The (11-20) surface of hexagonal Y7Ge (space group P6_3/mmc) was studied in ML-RPBE, where its adsorption energy of CO calculated with the RPBE functional equals -2.9 eV.